1. V [Im-3m], dilute Mn solute: ML-r²SCAN enthalpy of dissolution of the solute from its elemental form -0.3 eV
2. HfAs3 [R-3m], (10-11) surface: ML-r²SCAN ΔE_OH* (r2SCAN) -0.9 eV
3. Li$_{2}$Ti$_{4}$O$_{9}$ [R32, #155]: ML-GGA-PBEsol E$_{form}$ -2.9 eV/atom
4. ZrC(100)/ML GaTe: ML-r2SCAN+rVV10 unrelaxed W$_{sep}$ 0.4 J m-2